Estimates for ideal, clean interfaces

compound, functional, interface separation energy [J/m²]
film of rock-salt InTe(100) on cubic La(111), surrogate r2SCAN+rVV10, 2.08
film of cubic NaBr(100) on cubic CrN(100), surrogate r2SCAN+rVV10, 0.46